Properties predicted by machine learning for real and hypothetical materials

Calculations on a H_i center in monoclinic Cs2CaZrTe4 (space group P2/m, monoclinic) with an ML model of the study of a defect (r²SCAN+rVV10, against HSE06's band edges) (remark: further charges may be stable) yield an E_f(defect) at EF = (EV + EC)/2 for the most favorable chemical potentials of 1.38 eV.
With ML-r²SCAN with HSE06 band edges, we obtain for a Mn_Zr center in tetragonal ZrSiO4 (space group I41/a, tetragonal) (in the growth limit that most favours this defect) (remark: further charges may be stable) a formation energy ΔEf with the Fermi level at the center of the bandgap of 1.26 eV.